Learned estimates of DFT results:

compound, space group, system, method, ionization potential [eV]
CrF6Y(110) slab, No. 225, from the bulk band edges, ML-HSE06, 9.81
GdP2RbS6(1-21) slab, No. 2, from the bulk band edges, ML-HSE06, 6.55
B2CsNbSe6(110) slab, No. 31, from the bulk band edges, ML-r2SCAN, 5.13
IrKO4(211) slab, No. 88, from the bulk band edges, ML-r²SCAN+rVV10, 6.17
thallium(III) sulfide(11-1) slab, No. 15, from the bulk band edges, ML-HSE06, 4.89
HgV2(P2O7)2, P-1, "(001) surface, from the bulk band edges", ML-r²SCAN+U, 6.75
Al4MnSe8Zn(22-1) slab, No. 5, from the bulk band edges, ML-r²SCAN+rVV10, 6.65
CsNaSe(110) slab, No. 129, from the bulk band edges, ML-HSE06, 4.05
BaCo2O8V2(0001) slab, No. 148, from the bulk band edges, ML-HSE06, 5.25
In2S3, C2/c, "(001) surface, from the bulk band edges", ML-r²SCAN+rVV10, 6.58
B2FeS17Si3Y6(100) slab, No. 2, from the bulk band edges, ML-r2SCAN, 4.88
copper molybdate(001) slab, No. 2, from the bulk band edges, ML-r2SCAN, 7.60
CrMn6O7(0001) slab, No. 187, from the bulk band edges, ML-HSE06, 5.14
AlIrO4Zn(103) slab, No. 74, from the bulk band edges, ML-r2SCAN, 5.02
Ba3O4Zn(001) slab, No. 47, from the bulk band edges, ML-HSE06, 3.26
MgO4Sc2(001) slab, No. 91, from the bulk band edges, ML-r²SCAN+U, 6.02
ordered CaSe0.5Te0.5(21-34) slab, No. 166, from the bulk band edges, ML-HSE06, 5.01
AlBiTe3(001) slab, No. 11, from the bulk band edges, ML-r²SCAN+rVV10, 5.22
SrCaCrF7, P2/c, "(111) surface, from the bulk band edges", ML-HSE06, 8.46
InLi7P4Ra(0001) slab, No. 146, from the bulk band edges, ML-HSE06, 3.29
Bi2FeO5, Pnnm, "(210) surface, from the bulk band edges", ML-r2SCAN, 5.70
calcium carbonate(10-17) slab, No. 167, from the bulk band edges, ML-HSE06, 7.37
LaScSe3, Pnma, "(101) surface, from the bulk band edges", ML-HSE06, 5.57
BaN8Si6(130) slab, No. 44, from the bulk band edges, ML-r2SCAN, 5.61